Estimates for ideal, clean interfaces

## Pmmn Cu₃Sn (100) on a Pm3̄m HfRu (110) substrate
ML-predicted r2SCAN+rVV10 results
work of separation: 3.3 J/m²

## Fm-3m LaBi(100) on Fm-3m HoAs(100)
ML-predicted r2SCAN+rVV10 results
work of separation: 0.8 J/m²

## P41212 Ti5Si4(001) on Fm-3m Al(111)
ML-predicted r2SCAN+rVV10 results
work of separation: 2.9 J/m²

## Fm-3m VN(100) on F-43m InP(100)
ML-predicted r2SCAN+rVV10 results
remark: this method failed a lab check: work of separation
work of separation: 1.1 J/m²

## Pnma Ir₂Si (001) on a Fm3̄m TiC (100) substrate
ML-predicted r2SCAN+rVV10 results
work of separation: 3.1 J/m²

## P4/mmm BaNb7O9(001) on F-43m BN(110)
ML-predicted r2SCAN+rVV10 results
remark: this method failed a lab check: work of separation
work of separation: 1.1 J/m²

## Pm-3m TiTc(111) on P6/mmm TaB2(10-11)
ML-predicted r2SCAN+rVV10 results
work of separation: 4 J/m²

## C2/m Sr₂Ru₃O₁₀ (101̄) on a P4/nmm Bi₂OS₂ (001) substrate
ML-predicted r2SCAN+rVV10 results
remark: this method failed a lab check: work of separation
work of separation: 0.9 J/m²